Estimates, from a fitted model

# ML-estimated bulk modulus [GPa]; ML-estimated Debye temperature Θ_D [kelvin]; ML-estimated enthalpy of formation [eV atom⁻¹]
Cr1 Ge1 O4: 211 691 -2.03
Cl1 H4 N1 O6 Sb4: 29.9 236 -1.06
SrTe2O5: 34.9 248 -1.79
Ge3 Mn5 O12: 149 492 -2.04
Rb4 Si24 (Cmcm): 80 450 -0.06
Be2 C3 Sn2 Zr4: 142 475 -0.73
Mn0.15Zn0.85O: 136 405 -1.84
As6 Bi2 Mg1 Pt1 S15: 28.8 218 -0.34
Ir4 O5: 271 329 -0.60
Ta0.25Nb0.75C0.98: 309 715 -0.73
F11 Fe3 Rb2: 47.1 345 -2.73
PI3O9: 37.3 250 -0.80
Fe4 Lu1 P12: 155 648 -0.56
FeSb: 84 315 -0.08
Im-3m Ta0.83Se0.17: 172 258 -0.28
Bi2CoO6: 139 337 -1.07
N1 O6 V3: 97 458 -2.18
Br1 Cd1 (F4̄3m): 21.3 132 -0.78
Au1 O4 Sb1: 76 284 -0.90
Dy1 O3 W1: 188 399 -2.78
P-62m CuFeP: 142 398 -0.33
Cl1 Co3 H11 O12: 38.0 405 -1.00
SrGe0.69Hf0.31O3: 122 449 -3.00
B2 Os2 Tb1: 214 325 -0.47